A machine-learned model estimated all of the following values to approximate the stated functional; they are not calculations or measurements. Some random noise has been added.

For a single Ti interstitial and substitutional Na on the Si site in adjacent positions in the Si (Fd-3m) lattice, we find the surrogate HSE06 pair binding energy (neutral charge states, negative if unbound) to be 2.5 eV.
Estimated relaxed film-substrate work of separation for the Bi(0001)/fluorite-type ThO2(111) interface after the addition of Cl at a dose of 1.1e15 cm^-2 (remark: not checked against measurements) (surrogate r2SCAN): 0.33 J/m².
According to surrogate HSE06, the defect-pair binding energy for zircon, ZrSiO4 containing a single H interstitial and Be substituting for Zr as nearest neighbours (remark: all defects neutral) equals 5.6 eV.
The surrogate r2SCAN value of the relaxed interfacial work of separation for the Au(001)/Pd2Si(0001) (Fe2P structure) interface with a sheet density of 8.3e14 O atoms per cm² (remark: not checked against measurements) is 0.6 J/m².
For the binding energy (separated minus paired, all defects neutral) for a defect pair in SnO (P4/nmm) with B at an interstitial site next to a single W interstitial, the surrogate HSE06 value is about 0.3 eV.
For an extra Zr atom between lattice sites sitting between the VGe2 film and the Si(001) surface (remark: an idealized interface), the segregation energy per atom (most stable interface position minus a position inside the semiconductor) at the surrogate r2SCAN level of theory is about -2.0 eV.
Within the surrogate HSE06 approximation, the neutral-state binding energy for silicon with the Ni_Si substitutional defect sitting right next to substitutional Hf on the Si site takes the value about 1.8 eV.
The complex binding energy (sum of the two neutral formation energies minus that of the neutral pair) that surrogate HSE06 assigns to Pd on the Si sublattice and the Ga_N substitutional defect in adjacent positions in the orthorhombic Si2N2O lattice is about 6.6 eV.
Using surrogate r2SCAN, we find that the interfacial segregation energy for Bi on a host lattice site at the amorphous Al0.9Mg0.1O1.45/SiGe(001) interface (remark: an idealized interface; a learned potential made the glass) is about -0.6 eV.
The surrogate r2SCAN data give the work of separation (relaxed separated slabs minus the joined interface, per unit area, with the impurity on its preferred side) for Ir(001) on bixbyite-type Y2O3(110) with Cr at a coverage of 1/3 ML between them (remark: not checked against measurements) as 1.89 J/m².
System: a single Cr interstitial at the interface of SiGe(001) with an overlayer of amorphous Ti0.8B0.2O1.63N0.18 (remark: an idealized interface; a learned potential made the glass); functional: surrogate r2SCAN; segregation energy per atom (most stable interface position minus a position inside the semiconductor): -0.5 eV.
For the segregation energy per dopant atom for an extra Hf atom between lattice sites at the junction of Pd2Si and Ge(111) (remark: an idealized interface), the surrogate r2SCAN value is -3.08 eV.
With the surrogate r2SCAN+rVV10 functional, the interfacial work of separation for W(110)/Hf-ended SrHfO3(101) (orthorhombic perovskite structure) with C at an areal density of 3.0 nm^-2 between film and substrate (remark: this method failed a lab check: a work of adhesion's change between two substrates) works out to about 1.4 J/m².
Modelling a pair of adjacent defects in Si (Fd-3m) comprising an extra Li atom between lattice sites and F on a host lattice site with surrogate HSE06, one finds that the neutral binding energy (referenced to the two isolated neutral defects, positive if pairing is favoured) is 1.31 eV.
This section concerns Co(0001) in contact with monoclinic tungsten trioxide-type WO3(001) across an interface containing 1.3e15 F atoms per square centimetre (remark: this method failed a lab check: a work of adhesion's change between two substrates), whose work of separation after relaxation in surrogate r2SCAN+rVV10 is 0.3 J/m2.
